Surrogate-model predictions

- Ni₃N (0001) [P6₃22] on top of Na (111) [Im-3m]: surrogate r2SCAN+rVV10 work of separation 1.96 J/m²
- Cmcm VB(010) on P42/mnm IrO2(100): surrogate r2SCAN+rVV10 work of separation 5.35 J/m²
- ThTe (110) [Pm-3m] on top of ZnS (110) [F-43m]: surrogate r2SCAN+rVV10 (remark: this method failed a lab check: work of separation) work of separation 1.38 J/m²
- TaIr₃ (110) [Pm-3m] on top of ZnAl₂O₄ (110) [Fd-3m]: surrogate r2SCAN+rVV10 (remark: this method failed a lab check: work of separation) work of separation 2.45 J/m²
- Ca(001) on RuB2(110) (ruthenium diboride structure): surrogate r2SCAN+rVV10 (remark: this method has passed no lab check, and failed one on pairs that react) work of separation 2.46 J/m²
- ZnO (11-20) [P6₃mc] on top of Ca₃Ti₂O₇ (110) [Cmc2₁]: surrogate r2SCAN+rVV10 work of separation 1.57 J/m²
- I41/amd WB(112) on P4/nmm SnO(001): surrogate r2SCAN+rVV10 (remark: this method failed a lab check: work of separation) work of separation 1.19 J/m²
- Fm-3m LaMg3(111) on P-3m1 Mg3Sb2(0001): surrogate r2SCAN+rVV10 (remark: this method failed a lab check: work of separation) work of separation 1.41 J/m²
- NiSb (0001) [P6₃/mmc] on top of AuSn₄ (001) [Ccce]: surrogate r2SCAN+rVV10 work of separation 2.78 J/m²
- TiRu (110) [Pm-3m] on top of Ti₃B₄ (001) [Immm]: surrogate r2SCAN+rVV10 work of separation 3.72 J/m²
- V (110)/LaScO₃ (100) (orthorhombic perovskite type) stack: surrogate r2SCAN+rVV10 (remark: this method failed a lab check: a work of adhesion's change between two substrates) work of separation 2.49 J/m²
- NiSb (0001) [P6₃/mmc] on top of Ca₃SiO (110) [Pnma]: surrogate r2SCAN+rVV10 (remark: this method failed a lab check: work of separation) work of separation 2.12 J/m²
- ScAl₃ (100) [Pm-3m] on top of NbO (100) [Pm-3m]: surrogate r2SCAN+rVV10 work of separation 3.87 J/m²
- W (100) [Pm-3n] on top of PtAl (111) [P2₁3]: surrogate r2SCAN+rVV10 work of separation 4.68 J/m²
- Cu₆Sn₅ (001) [C2/c] on top of ErMg (110) [Pm-3m]: surrogate r2SCAN+rVV10 work of separation 2.59 J/m²
- NbB (010) [Cmcm] on top of Ta₂Se₃ (10-1) [P2₁/m]: surrogate r2SCAN+rVV10 work of separation 2.26 J/m²